Crystal & Functional & Remark & Work of separation [J/m²] \\
\hline
Sn (100) on Cu₆Sn₅ (110) & ML-r2SCAN+rVV10 & this method failed a lab check & 1.4 \\